# Machine-learning estimates for possibly hypothetical materials

Calculations on F4̄3m ZnSe(110) covered by P6₃mc CdSe(101̄0) with ML-r²SCAN+rVV10 with HSE06 band edges yield a barrier height for holes going from the film to the substrate of -0.1 eV. Calculations on Pmc2₁ AlGaN₂(100) [wurtzite (11-20)] covered by F4̄3m BAs(111)B with ML-r²SCAN+rVV10 with HSE06 band edges yield a barrier height for holes going from the film to the substrate of 2.6 eV. With ML-r²SCAN+rVV10 with HSE06 band edges, we obtain for Pm3̄m SrTiO₃(110) covered by I4/mmm Ba₂ZrO₄(110) a barrier height for holes going from the film to the substrate of 0.1 eV. With ML-r²SCAN+rVV10 with HSE06 band edges, we obtain for P6₃mc AlN(101̄0) covered by R3̄m RbSmO₂(0001) (remark: 4f levels left out) a barrier height for holes going from the film to the substrate of 3.7 eV. With ML-r²SCAN+rVV10 with HSE06 band edges, we obtain for F4̄3m AlP(110) covered by Pa3̄ MgTe₂(100) a barrier height for holes going from the film to the substrate of 0.7 eV. With ML-r²SCAN+rVV10 with HSE06 band edges, we obtain for Fm3̄m HgF₂(110) covered by Pnma Cs₂S(001), fit 2 a barrier height for holes going from the film to the substrate of 2.3 eV. Calculations on I4/mmm Ba₂ZrS₄(001) covered by I4/mmm Tb₂O₂Te(103) with ML-r²SCAN+rVV10 with HSE06 band edges (remark: 4f levels left out) yield a barrier height for holes going from the film to the substrate of 1.3 eV. Calculations on I4̄2d CuInS₂(110) covered by Pna2₁ CdP₂(100) with ML-r²SCAN+rVV10 with HSE06 band edges yield a barrier height for holes going from the film to the substrate of 0.0 eV. With ML-r²SCAN+rVV10 with HSE06 band edges, we obtain for R-3m CdCN2(01-12) on Pna21 BiInO3(110) a barrier height for holes going from the film to the substrate of 0.7 eV. Calculations on Pbcm CaNb₂O₄(100) covered by Pm3̄m BaSnO₃(100) with ML-r²SCAN+rVV10 with HSE06 band edges yield a barrier height for holes going from the film to the substrate of -3.0 eV. Calculations on R3̄c Fe₂O₃(011̄2) covered by Pa3̄ SrN₂O₆(110) with ML-r²SCAN+rVV10 with HSE06 band edges yield a barrier height for holes going from the film to the substrate of -2.1 eV. With ML-r²SCAN+rVV10 with HSE06 band edges, we obtain for Pbam PbZrO₃(011) covered by P6₃/mmc BaAgP(101̄0) a barrier height for holes going from the film to the substrate of 2.8 eV.